Values estimated by a neural network for possibly hypothetical materials (not calculations)

crystal & space group & system & theory & remark & result \\
\hline
ZrPd$_{3}$/AlN(000$\bar{1}$) & - & - & ML-r2SCAN with HSE06 band edges & this method failed a lab check & electron barrier 2.37 eV \\
Na$_{9}$Nb$_{2}$Tl$_{3}$Br$_{8}$F$_{12}$ & Cm, No. 8 & - & ML-r2SCAN+rVV10 & - & bulk modulus 25.1 GPa \\
SrBiGaO$_{4}$ & Cmcm, No. 63 & (101) facet & ML-r²SCAN & - & surface energy 0.61 J/m2 \\
film of Co(110) [Fm$\bar{3}$m] on Zr$_{2}$N$_{2}$S(0001) [P6$_{3}$/mmc] & - & - & ML-r2SCAN+rVV10 & this method failed a lab check & work of separation 2.26 J/m² \\
a-Ge$_{26}$Te$_{17}$S$_{57}$ (at.%) & - & - & ML-r2SCAN+D3 & a learned potential made the glass & formation energy -0.18 eV/atom \\
Sr$_{3}$Ca$_{3}$Co$_{2}$Rh$_{2}$O$_{12}$ & P2$_{1}$/c, No. 14 & - & ML-r2SCAN+U & - & formation energy -2.29 eV/atom \\
GaRh$_{3}$O$_{6}$ & R3, No. 146 & - & ML-HSE & - & estimated band gap 2.91 eV \\
In$_{0.4375}$Al$_{0.3125}$Ga$_{0.25}$P/Al$_{x}$Ga$_{1-x}$As (x = 0.75) heterojunction grown on GaAs(110) & - & - & ML-HSE06 with spin–orbit coupling & this method failed a lab check & electron barrier from the first layer into the second 0.01 eV \\